A neutral oxygen vacancy (V_{O}) in Hf₂Sc₂O₇ [Fd3̄m, No. 227] (O-rich) was studied in ML-r²SCAN, where its defect formation energy equals 5.3 eV.
Cs₂TeCl₆(100)/Cu₃NbS₄(100) was studied in ML-r²SCAN+rVV10 (remark: this method failed a lab check), where its interface separation energy equals 0.5 J m⁻².
the interface between RuAl(110) and Al₂O₃(011̄2) (corundum type) was studied in ML-r²SCAN+rVV10 with HSE06 band edges, where its E_c − E_F at the interface equals 4.1 eV.
InSb/Al0.6875Ga0.3125As0.5625P0.4375 on InAs0.9375Sb0.0625(110) was studied in ML-HSE06 with spin–orbit coupling (remark: this method failed a lab check), where its valence band offset E_v(InSb) − E_v(Al₀.₆₈₇₅Ga₀.₃₁₂₅As₀.₅₆₂₅P₀.₄₃₇₅) equals 1.1 eV.
Within ML-r²SCAN+rVV10, Tl4As2S5 [Cm] is found to have a ΔH_f of -0.3 eV atom⁻¹.
Within ML-r²SCAN+rVV10, Zr(CO₃)₂ [C2/c, No. 15] is found to have a ΔH_f of -2.2 eV atom⁻¹.
Sr3Al4O9 [P-1] was studied in ML-r²SCAN0, where its ε_inf equals 2.6.
CaNi4In [F-43m] was studied in ML-r²SCAN, where its electrical resistivity at 300 K equals 17 μΩ cm.